Rough figures, taken from calculations and perturbed at random

When an oxygen vacancy (V_O) in α-alumina is calculated with approximate HSE06, the (1+/2+) level relative to the valence band maximum is 3.32 eV.

We ran approximate HSE06 on lanthanum at the hafnium position (La_Hf) in HfO2 (hafnium oxide) (space group Pca21) (remark: the host may rearrange around La_Hf(+1)) and found that its (0/1+) level relative to the valence band maximum is 0.05 eV.

When a boron–boron defect pair (B_C–B_C) in 4H-silicon carbide is calculated with approximate HSE06, the binding energy (positive if bound) for B_C^0 + B_C^1+ → (B_C-B_C)^1+ is 1.09 eV.